Learned estimates of DFT results.

Calculations on amorphous Ta48Ti39Ga13 oxide with ML-r²SCAN (remark: a learned potential made the glass) yield a static dielectric constant of 20.
With ML-r²SCAN, we obtain for amorphous As–Te–Se–S (11 at.% As, 29 at.% Te, 55 at.% Se and 5 at.% S) (remark: a learned potential made the glass) a static dielectric constant of 18.
Calculations on amorphous NbMgHfOx (Nb:Mg:Hf = 44:40:16) with ML-r²SCAN (remark: a learned potential made the glass) yield a static dielectric constant of 18.
With ML-r²SCAN, we obtain for amorphous Zr-Zn-B-O-N (cation ratio Zr:Zn:B = 86:9:5, N/(N+O) = 0.81) (remark: a learned potential made the glass) a static dielectric constant of 29.
Calculations on amorphous boron aluminum scandium lanthanum oxide (Al/(B+Al+Sc+La) = 0.37, Sc/(B+Al+Sc+La) = 0.16, La/(B+Al+Sc+La) = 0.06) with ML-r²SCAN (remark: a learned potential made the glass) yield a static dielectric constant of 9.
Calculations on amorphous ZrYLuLaOx (Zr:Y:Lu:La = 52:25:15:8) with ML-r²SCAN (remark: a learned potential made the glass) yield a static dielectric constant of 21.
With ML-r²SCAN, we obtain for amorphous HfAlSrNbOx (Hf:Al:Sr:Nb = 42:32:18:8) (remark: a learned potential made the glass) a static dielectric constant of 14.
With ML-r²SCAN, we obtain for amorphous TiBiOx (Ti:Bi = 83:17) (remark: a learned potential made the glass) a static dielectric constant of 33.
With ML-r²SCAN, we obtain for amorphous Ge–Si–Se–S (21 at.% Ge, 8 at.% Si, 28 at.% Se and 43 at.% S) (remark: a learned potential made the glass) a static dielectric constant of 5.9.
Calculations on amorphous In67Ag21Sn12 oxide with ML-r²SCAN (remark: a learned potential made the glass) yield a static dielectric constant of 17.
Calculations on amorphous Si67Y27B6 oxide with ML-r²SCAN (remark: a learned potential made the glass) yield a static dielectric constant of 7.1.
With ML-r²SCAN, we obtain for amorphous HfTiSiLaOx (Hf:Ti:Si:La = 47:29:17:7) (remark: a learned potential made the glass) a static dielectric constant of 18.
With ML-r²SCAN, we obtain for amorphous Al30Se53S17 (remark: a learned potential made the glass) a static dielectric constant of 9.
With ML-r²SCAN, we obtain for amorphous SiN (atomic ratio Si:N = 89:11, ρ = 2.564 g/cm³) (remark: a learned potential made the glass) a static dielectric constant of 18.
With ML-r²SCAN, we obtain for amorphous Sc-B-O-N (cation ratio Sc:B = 71:29, N/(N+O) = 0.3) (remark: a learned potential made the glass) a static dielectric constant of 17.
Calculations on amorphous HfLaAlSiOx (Hf:La:Al:Si = 35:35:20:10) with ML-r²SCAN (remark: a learned potential made the glass) yield a static dielectric constant of 18.